ML estimates for known or invented materials

Formula & Symmetry & Theory & Glass limit of κ$_{lat}$ [W/mK] \\
\hline
C$_{24}$H$_{16}$Mg$_{2}$N$_{18}$ & P$\bar{1}$ & ML-r²SCAN+rVV10 & 0.99 \\